- AgSb2F11 in I4/mcm: ML-r2SCAN shifted to the HSE06 gap linear absorption coefficient (direct transitions, 589 nm) 0.0 per μm
- AgTl2RbBr4 in Cmcm, #63: ML-r2SCAN+rVV10 shifted to the HSE06 gap linear absorption coefficient (direct transitions, 589 nm) 0.0 per μm
- BiZnCl5 in P21/c: ML-r2SCAN shifted to the HSE06 gap + SOC linear absorption coefficient (direct transitions, 589 nm) 0.0 per μm
- Sr2CaK2S4 in C2/m, #12: ML-r2SCAN+rVV10 shifted to the HSE06 gap linear absorption coefficient (direct transitions, 589 nm) 0.0 per μm